Rough figures, taken from calculations and perturbed at random

Calculations on La at the Hf position paired with Al at the Hf position in baddeleyite-type HfO2 with approximate DFT-HSE06 (remark: the host may rearrange around Al_Hf–La_Hf(0)) yield an Eb (positive = bound) for Al_Hf^0 + La_Hf^0 → (Al_Hf-La_Hf)^0 of 2.34 eV.
Calculations on interstitial F paired with Mn at the Ga position in wurtzite GaN (space group P63mc) with approximate DFT-HSE06 (remark: Mn_Ga–F_i can rearrange into a lower defect; F_i can rearrange into a lower defect) yield an Eb (positive = bound) for neutral pair from neutral constituents of 1.3 eV.
With approximate DFT-HSE06, we obtain for C on O's site next to F on O's site in α-Al2O3 (space group R-3c) (remark: C_O–F_O(+7) has rearranged away from the named sites; C_O–F_O(+7) may not be converged; C_O(+6) may not be converged) an Eb (positive = bound) for C_O^6+ + F_O^+ → (C_O-F_O)^7+ of -1.92 eV.